{"compound": "AlN (0001)/TaGe2 interface", "method": "ML-r2SCAN", "energy per unit interface area [J/m2]": 2.41}
{"compound": "InAlAs2 (110)/Hf5Si3 interface", "method": "ML-r2SCAN with HSE06 band edges", "remark": "this method failed a lab check", "Schottky barrier height for electrons [eV]": 0.43}